Sc3Cd4Ge6O20 (P42/m); ML-r2SCAN0; electronic part of the relative permittivity (ε_el): 3.61
ThNi2 (0001) (P6/mmm) on top of iridium oxide (101) (P42/mnm); ML-r2SCAN+rVV10 (remark: this method failed a lab check); work of separation W_sep: 4.47 J/m²
amorphous Al0.51La0.26P0.23O1.39N0.23; ML-r2SCAN+rVV10 (remark: a learned potential made the glass); mass density: 4.06 g cm⁻³
amorphous (MgO)0.674(Y2O3)0.163(SiO2)0.163; an ML model of a learned potential; mass density: 3.73 g cm⁻³
Sc4MgPd5 (P4/mmm), (113)-oriented surface; ML-DFT (r2SCAN); work function Φ: 3.59 eV
Rh2Zn2Hf (Cmcm), (021) surface; ML-DFT (r2SCAN); surface energy per unit area: 1.80 J/m²
amorphous W46Sb32Ba22 oxide; ML-r2SCAN+rVV10 (remark: a learned potential made the glass); E-modulus: 41.5 GPa
Rb2Ca2US6 (C2/m), (201)-oriented surface; ML-r2SCAN+rVV10; valence band maximum below the vacuum level: 4.73 eV
NiSi23 (Pm-3n); ML-DFT (r2SCAN); ħω_p: 1.35 eV
Cs7Rb4NaTe12Ir4 (P2221); ML-r2SCAN+rVV10; estimated VBM–CBM gap: 0.48 eV
Ra2Mg(BO3)2 (Ibam), vacancy-mediated boron self-diffusion, ion charge: 3, path: the easiest; ML-HSE06 on a learned potential's paths; migration barrier: 1.72 eV
Na3Pr2YO6 (C2/c); ML-hybrid DFT (HSE06); electronic part of the relative permittivity (ε_el): 3.35